These notes report only estimates from a machine-learned model of what the named methods would give, not calculations or measurements. Some random noise has been added.

The pair binding energy obtained with ML-estimated HSE06 for the 1NN complex of the Cl-on-S substitution with the Nb_i defect in bulk 2H-MoS2 (remark: all defects neutral) is 0.4 eV.
For the nearest-neighbour pair of Zr on the Y sublattice and the Ni_Y substitutional defect in Y2O3, ML-estimated HSE06 gives the binding energy (separated minus paired, all defects neutral) as 1.5 eV.
The pairwise binding energy obtained with ML-estimated HSE06 for the nearest-neighbour configuration of a single Be vacancy and one Ni atom in place of a host Be atom in wurtzite BeO (remark: all defects neutral) is 7.39 eV.
With ML-estimated r2SCAN, the interfacial dopant segregation energy for a single O interstitial at the interface between Nb3Rh and Si(110) (remark: an idealized interface) is about -0.9 eV.
For an interface holding a sheet density of 1.2e15 O atoms per cm² between Pb(111) and B-ended aluminium diboride-type TaB2(0001) (remark: this method has passed no lab check, and failed one on pairs that react), the ML-estimated r2SCAN+rVV10 relaxed work of adhesion is 1.08 J/m².
For reference, the ML-estimated HSE06 complex binding energy (sum of the two neutral formation energies minus that of the neutral pair) for a single Zr vacancy adjacent to the As-on-Hf substitution in HfZrO4 is about 4.1 eV.
For a system consisting of Al3Sc(111) on HfSi(210) (FeB structure) with 4.7 B atoms per square nanometre trapped beneath the film (remark: not checked against measurements), the ML-estimated r2SCAN relaxed film-substrate work of separation is 2.3 J/m².
Density functional theory with ML-estimated r2SCAN puts the dopant segregation energy (best interface site relative to the semiconductor interior, negative if the interface is preferred) for Te on the Si sublattice at the interface of Al on Si(110) (remark: an idealized interface) at about -2.6 eV.
With ML-estimated r2SCAN, the relaxed film-substrate work of separation for the Ni(001)/Pd-ended delafossite-type PdCoO2(0001) stack with 0.31 ML of O between the layers (remark: not checked against measurements) is 2.7 J/m².
As for a defect pair in bixbyite Sc2O3 with Ga substituting for Sc next to the Nb-on-Sc substitution, the complex binding energy (sum of the two neutral formation energies minus that of the neutral pair) with ML-estimated HSE06 comes out at 0.9 eV.
What does ML-estimated r2SCAN give for the dopant segregation energy (best interface site relative to the semiconductor interior, negative if the interface is preferred) of an interface between TiRu and Si(001) containing substitutional Zn (remark: an idealized interface)? -2.14 eV.
The predicted binding energy (neutral pair relative to its separate neutral parts, positive if bound) for an extra Au atom between lattice sites and a single Mo interstitial side by side in SnO2, using ML-estimated HSE06, is 1.6 eV.
With exchange and correlation described by ML-estimated HSE06, the neutral-pair binding energy (positive when the pair is more stable than its separate neutral parts) for monolayer MoSe2 containing the Sc adatom and a single S atom replacing Se as nearest neighbours is 0.8 eV.
The entry for rhombohedral LaAlO3 containing Ti at an interstitial site and substitutional Re on the Al site as nearest neighbours (remark: all defects neutral) records the ML-estimated HSE06 defect-defect binding energy as about 1.8 eV.
